Machine-learning estimates, not calculations

orthorhombic TlAgTe(001) on a cubic C(111) substrate; ML-predicted r2SCAN+rVV10; work per unit area to separate the interface into two free surfaces 1.53 J/m²